Properties predicted by machine learning for real and hypothetical materials.

We ran ML-r²SCAN on CsMn₂Se (space group P4/nmm) and found that its modulus of rigidity (G) is 12.5 GPa.
When As₂Ge₃(112̄0) surface (space group P6₃cm) is calculated with ML-r2SCAN+rVV10, the E_vac − E_VBM is 4.95 eV.
When Sc6AsTe3S2 (space group C2/m) is calculated with ML-HSE06, the predicted E_gap is 0.00 eV.
When Ra₅ScTi₄S₁₅ (space group Cm) is calculated with ML-r²SCAN, the ΔE_f is -1.95 eV/atom.
When RaGeMoO₆ (space group P312) is calculated with ML-r²SCAN, the incompressibility is 99 GPa.
We ran ML-r2SCAN+rVV10 on 1L platinum ditelluride supported on zirconium(101̄0) and found that its ideal work of separation (unrelaxed) is 3.16 J m⁻².
When Ca₂LaNi (space group Amm2) is calculated with ML-r²SCAN, the predicted E_gap is 0.00 eV.
When glassy silicon magnesium oxynitride (Si₀.₈₄Mg₀.₁₆O₁.₀₁₈N₀.₅₄₈) is calculated with ML-HSE06 (remark: a learned potential made the glass), the predicted E_gap (incl. tail states) is 4.49 eV.
When CaV₂O₆(022̄1) surface (space group P3c1) is calculated with ML-r²SCAN, the E_surf is 0.59 J m⁻².
When La₈Co₂Ag₃ (space group C2/m) is calculated with ML-r²SCAN, the ω_p is 2.04 eV.
We ran ML-HSE06 on Se₁₂H₁₈Ir₂CuN₆ (space group P2₁) and found that its predicted E_gap is 0.76 eV.
We ran ML-r2SCAN+rVV10 on C4H8FLiO2 (space group P212121) and found that its ΔE_f is -0.72 eV/atom.
When BeSnP2 (space group I-42d) is calculated with ML-r²SCAN, the direction-averaged phonon thermal conductivity of the isotopically pure crystal at 300 K from the Boltzmann transport equation with r2SCAN is 40 W/m-K.
We ran ML-r2SCAN+rVV10 on amorphous W57Si43 oxide (remark: a learned potential made the glass) and found that its E is 42.1 GPa.
When Y₆TeO₁₂ (space group R3̄) is calculated with ML-DD-r2SCANH with spin-orbit coupling, the predicted E_gap is 5.93 eV.
We ran ML-r²SCAN on La5InCuPd3 (space group P4/mmm) and found that its incompressibility is 63 GPa.